Approximate values from a learned model for materials that may not exist

a solid solution of strontium in copper at a temperature of 450 K was studied in ML-DFT-r2SCAN, where its intergranular segregation free energy equals -1.99 eV.
a solid solution of zinc in palladium at a temperature of 650 K was studied in ML-DFT-r2SCAN, where its intergranular segregation free energy equals -0.11 eV.
Within ML-DFT-r2SCAN, La in Al at 900 K is found to have an intergranular segregation free energy of -1.78 eV.
Within ML-DFT-r2SCAN, a solid solution of rhodium in copper at a temperature of 450 K is found to have an intergranular segregation free energy of -0.13 eV.